Estimates, from a fitted model

Columns: ML-estimated bandgap [eV]; ML-estimated formation enthalpy [eV/atom]; ML-estimated thermal conductivity λ [W m⁻¹ K⁻¹]; ML-estimated shear modulus [gigapascals]; ML-estimated volume per atom [Å³]
ZnSe$_{0.3}$S$_{0.7}$ (F$\bar{4}$3m, no. 216) is 3.20, -1.0, 9.1, 32.1, 21
MnO$_{0.82}$S$_{0.18}$ is 3.29, -1.8, 4.05, 49.4, 12.5
NaW$_{3}$(SbO$_{3}$)$_{4}$ is 2.69, -1.8, 1.47, 26.3, 15.8
SrCa2N2 is 2.37, -0.9, 3.49, 34.9, 19.0
ZnSb$_{1.9}$Fe$_{0.1}$MoS$_{7}$ is 1.50, -0.48, 1.22, 15.6, 23
Tl$_{2}$Sb$_{2}$SeS$_{3}$ is 1.46, -0.34, 0.71, 10.7, 27
KPd$_{2}$Cl$_{3}$ is 1.67, -1.0, 1.59, 8.8, 24
BaB5.4Ga0.6 (Pm-3m) is 2.28, -0.43, 14.8, 121, 11.7
Sn$_{0.95}$Pb$_{0.05}$Br$_{2}$ is 3.20, -0.9, 0.60, 7.6, 31
LiYSe$_{4}$Si is 2.64, -1.4, 1.30, 19.6, 24
MnVSBr is 1.59, -1.0, 3.09, 22.2, 20
ReZrS$_{4}$ is 0.94, -1.1, 9.5, 27.9, 19.9
Cd$_{0.1}$Pb$_{0.9}$S is 0.89, -0.51, 0.80, 25.8, 26
Ca$_{2}$NbN$_{3}$ (Fm$\bar{3}$m, no. 225) is 2.40, -1.3, 5.2, 54, 15.3
Mg$_{3}$P$_{4}$W$_{3}$O$_{20}$ is 1.96, -2.5, 5.4, 54, 12.2
RbSn$_{0.32}$Co$_{0.68}$I$_{3}$ is 1.83, -0.9, 0.393, 6.5, 40
GaSbS$_{3}$ is 2.13, -0.57, 1.39, 16.0, 24
ZnBi$_{1.9}$Sb$_{0.1}$O$_{6}$ is 1.68, -1.1, 7.9, 57, 12.7
Ta$_{2}$As$_{3}$O$_{12}$ is 4.41, -2.1, 6.3, 41.9, 14.9
Ge$_{0.85}$Sn$_{0.15}$Se is 1.04, -0.30, 0.76, 16.6, 24
Ga$_{0.9}$In$_{0.1}$S is 2.47, -1.0, 3.88, 20.2, 22
LaPTlO4 (Pna21) is 4.06, -2.8, 1.44, 28.1, 15.9
AlSiAg$_{9}$Te$_{8}$ is 0.99, -0.21, 0.277, 12.0, 26
BaLi$_{1.99}$SnCu$_{0.01}$S$_{4}$ is 3.02, -1.4, 1.85, 20.3, 24
Cd(GaH$_{4}$)$_{2}$ is 5.29, 0.10, 2.68, 6.3, 14.1
LaTiIn3S8 is 1.25, -1.2, 0.64, 27.0, 22
Zn$_{3}$Ag$_{2}$Si$_{2}$Se$_{8}$ is 2.46, -0.61, 0.65, 21.4, 23
LiAl$_{4}$InTe$_{8}$ is 1.76, -0.65, 1.38, 14.7, 31
NaBi3(ClO2)2 is 3.14, -1.5, 1.08, 23.0, 18.4
Ba$_{3}$LuCoO$_{6}$ is 1.86, -2.8, 1.27, 47.4, 16.0
Tl$_{3}$Nb$_{9}$(TeO$_{8}$)$_{4}$ is 3.15, -2.2, 1.20, 41.8, 14.8
MnTe$_{1.44}$Se$_{0.56}$ is 0.80, -0.46, 1.49, 25.1, 26